Q: What does ML-r2SCAN give for Si₂Fe₄GeSb₃ in P4̄m2, No. 115?
A: The reflectance at a wavelength of 650 nm is 51.1 %.

Task: estimate the ML-r2SCAN+rVV10 result for GdCuSb₂ in Cmcm, No. 63.
Answer: reflectance at a wavelength of 650 nm 51.9 %

Q: What does ML-r2SCAN give for CaSc2Pt3 in P4/mmm?
A: The reflectance at a wavelength of 650 nm is 67.8 %.

Q: What does ML-r2SCAN give for Ta4Ga6Ni13Pt in P4/mcc?
A: The reflectance at a wavelength of 650 nm is 55.1 %.

Q: What does ML-r2SCAN give for Sr₆Ni₂Al in Immm, No. 71?
A: The reflectance at a wavelength of 650 nm is 55.2 %.

Task: estimate the ML-r2SCAN result for Sr₈Sc₃TiSn₁₂ in Fmmm, No. 69.
Answer: reflectance at a wavelength of 650 nm 49.9 %

Task: estimate the ML-r2SCAN result for Sc15Al2Co18Sn in Pm.
Answer: reflectance at a wavelength of 650 nm 51.1 %

Q: What does ML-r2SCAN give for ScCuGa₂ in P4/mmm, No. 123?
A: The reflectance at a wavelength of 650 nm is 54.6 %.

Q: What does ML-r2SCAN give for YGe₄Ir₄Au₂ in P2/c, No. 13?
A: The reflectance at a wavelength of 650 nm is 48.7 %.

Q: What does ML-r2SCAN give for BaMn₃Ag₄ in P3̄m1, No. 164?
A: The reflectance at a wavelength of 650 nm is 61.8 %.

Task: estimate the ML-r2SCAN result for Ti2VGa in P4/mmm.
Answer: reflectance at a wavelength of 650 nm 51.2 %

Q: What does ML-r2SCAN give for Ta6Sn2N in C2/m?
A: The reflectance at a wavelength of 650 nm is 54.3 %.

Q: What does ML-r2SCAN give for BaYTaSi₃Ni₄ in P4̄m2, No. 115?
A: The reflectance at a wavelength of 650 nm is 47.4 %.

Task: estimate the ML-r2SCAN result for Y₇MgB₈Pt₈Rh₁₆ in P3̄m1, No. 164.
Answer: reflectance at a wavelength of 650 nm 57.2 %

Q: What does ML-r2SCAN give for Mg5Ir6Al in Immm?
A: The reflectance at a wavelength of 650 nm is 53.6 %.

Task: estimate the ML-r2SCAN result for Ca₃LaHf₃Mg₁₆In in Pmma, No. 51.
Answer: reflectance at a wavelength of 650 nm 65.7 %